Source of all values: a machine-learned model estimating the named method's output, not calculations or measurements. Some random noise has been added.

For the nearest-neighbour pair of one Se atom in place of a host S atom and C occupying one Mo site in bulk 2H-MoS2 (remark: all defects neutral), the defect-pair binding energy at the ML-estimated HSE06 level of theory is 0.4 eV.
In this work, the defect binding energy (pair and separate parts all uncharged, positive means bound) for a complex of interstitial Zr and O substituting for Se at nearest-neighbour separation in ZnSe at the ML-estimated HSE06 level is 2.0 eV.
We report the ML-estimated HSE06 defect-pair binding energy for Ag at an interstitial site and Li at an interstitial site side by side in GeO2 (P42/mnm) (remark: all defects neutral) as 0.86 eV.
Next is a complex of a vacant Sr site and substitutional B on the Ti site at nearest-neighbour separation in tetragonal SrTiO3, where ML-estimated HSE06 puts the binding energy (cost of moving the two defects far apart, all species neutral) at about -0.5 eV.
As for the Ag_i defect as a nearest neighbour of a single Ru interstitial in hafnon, HfSiO4, the pair binding energy (neutral charge states, negative if unbound) with ML-estimated HSE06 comes out at about 0.12 eV.
Using ML-estimated HSE06, we find that the binding energy (energy released when two neutral defects form a neutral pair) for the 1NN complex of substitutional Mo on the Si site with the N_C substitutional defect in SiC (F-43m) is 2.07 eV.
For a pair of adjacent defects in monolayer WS2 comprising Co substituting for W and one Ti atom adsorbed on the sheet, the binding energy (separated minus paired, all defects neutral) expected from ML-estimated HSE06 is 4.7 eV.
The complex binding energy (sum of the two neutral formation energies minus that of the neutral pair) that ML-estimated HSE06 assigns to the 1NN complex of C substituting for Cu with an interstitial Al atom in cuprite Cu2O is 1.4 eV.
The association energy (energy released on pairing, with all species neutral) that ML-estimated HSE06 assigns to an interstitial Nb atom with B at a site normally held by Si as its nearest neighbour in Si3N4 (P63/m) is 4.8 eV.
Result for the nearest-neighbour configuration of Pd occupying one Ga site and an interstitial Fe atom in Ga2O3, ML-estimated HSE06 level, complex binding energy (sum of the two neutral formation energies minus that of the neutral pair): 1.2 eV.
System: a complex of one Al atom in an interstitial position and the H_O substitutional defect at nearest-neighbour separation in anatase TiO2; functional: ML-estimated HSE06; complex binding energy (sum of the two neutral formation energies minus that of the neutral pair): about 1.57 eV.
Within ML-estimated HSE06, the pairwise binding energy for Cl at a site normally held by N and a single Sc atom replacing Al on neighbouring sites in wurtzite AlN (remark: all defects neutral) comes to about 0.79 eV.
If ML-estimated HSE06 is used for a single Pd atom replacing Sc and vanadium at an interstitial site in adjacent positions in the bixbyite Sc2O3 lattice, the resulting association energy (energy released on pairing, with all species neutral) is 4.0 eV.
